Estimated by a model fitted to DFT

With estimated HSE06, we obtain for the Sn_Si-Be_i pair in diamond cubic Si (Fd-3m) a binding energy with pair and constituents neutral of 0.24 eV.

With ML-HSE06, we obtain for a complex of Si on the Hf site and a Na atom at an interstitial site in monoclinic HfO2 (P21/c) a binding energy (Fermi level at mid-gap) of 0.88 eV.